Properties predicted by machine learning:

Formula, Functional, Remark, Young's modulus (Y) [GPa]
Sb0.47Se0.22S0.31 glass, ML-r²SCAN+rVV10, a learned potential made the glass, 20.5
Fe0.59Hf0.21W0.2 glass, ML-r²SCAN, a learned potential made the glass; the modulus is about 15% above a fully relaxed glass's, 141